Surrogate-model predictions

According to ML-predicted DFT-HSE06, Cd on Hf's site next to In on Hf's site in monoclinic HfO2 (space group P21/c) (remark: shallow levels aren't counted) has a (−/3−) thermodynamic transition level above the valence band edge of 1.55 eV.